Predictions of a model fitted to DFT for real and hypothetical materials (not simulated directly)

When Ir₂Sn₃ (P6₃/mmc) is calculated with ML-DFT (r2SCAN), the permittivity at 633 nm (ε2) is 15.2.

When Tb₉Eu₂Tl₄Ir₃Rh₆ (Pnma) is calculated with ML-DFT (r2SCAN), the permittivity at 633 nm (ε2) is 19.5.

When ZrAuHgCr (P422) is calculated with ML-DFT (r2SCAN), the permittivity at 633 nm (ε2) is 20.4.

We ran ML-DFT (r2SCAN) on PdZn₆Pt₅ (C2/m) and found that its permittivity at 633 nm (ε2) is 14.3.

When ScZrTc₄ (F-43m) is calculated with ML-DFT (r2SCAN), the permittivity at 633 nm (ε2) is 39.3.

When Sc₅SrZn₄ (P-3m1) is calculated with ML-DFT (r2SCAN), the permittivity at 633 nm (ε2) is 14.9.

We ran ML-DFT (r2SCAN) on RuIrZn₄ (P6/mmm) and found that its permittivity at 633 nm (ε2) is 18.6.

We ran ML-DFT (r2SCAN) on Rh₂HP (Pmmn) and found that its permittivity at 633 nm (ε2) is 17.8.

We ran ML-DFT (r2SCAN) on Ti2NiZn3 (P6/mmm) and found that its permittivity at 633 nm (ε2) is 21.5.

We ran ML-DFT (r2SCAN) on Ag₂Mg₄In₃Al (P-4m2) and found that its permittivity at 633 nm (ε2) is 19.3.

When Fe₂SiAl (Fm-3m) is calculated with ML-DFT (r2SCAN), the permittivity at 633 nm (ε2) is 18.4.

When Sc₃Y₄Zr (Pmm2) is calculated with ML-DFT (r2SCAN), the permittivity at 633 nm (ε2) is 18.0.

When NiFeOS (P4/nmm) is calculated with ML-DFT (r2SCAN), the permittivity at 633 nm (ε2) is 8.4.

We ran ML-DFT (r2SCAN) on ZnCu₅Au₆ (Cmmm) and found that its permittivity at 633 nm (ε2) is 4.7.

We ran ML-DFT (r2SCAN) on CaMg₂Zn (Cmcm) and found that its permittivity at 633 nm (ε2) is 17.5.

We ran ML-DFT (r2SCAN) on Ba₂Ag₇Ni₃ (P2/m) and found that its permittivity at 633 nm (ε2) is 16.3.